Crystal	Symmetry	System	Functional	Remark	Result
AgSi2As3	Cc, No. 9	(010) slab	ML-RPBE	-	DFT-RPBE adsorption energy E_ads of O -0.2 eV
Ti2GeWN6	Cc, No. 9	-	ML-DFT-HSE06	-	estimated energy band gap 1.9 eV
Te solute in Ni at 650 K	-	-	ML-DFT-r2SCAN	-	grain boundary segregation free energy -0.9 eV
amorphous Al71Sc29 oxynitride with 8% N	-	-	ML-r2SCAN+rVV10	a learned potential made the glass	mass density (ρ) 3.3 g cm⁻³
YMnB2	Pnma, No. 62	(100) slab	ML-DFT-r2SCAN	-	specific surface energy 2.2 J m-2
Pt4GaSb	P4/mmm, No. 123	(110) slab	ML-DFT-r2SCAN	-	specific surface energy 1.1 J m-2
Tl4GeSe3S6	Pmn21, No. 31	-	ML-r2SCAN+rVV10	-	conduction-band effective mass 0.7 m_e
PdO	C2/m, No. 12	-	ML-r2SCAN+U	without LO-TO splitting	highest optical phonon frequency at Γ 603 cm⁻¹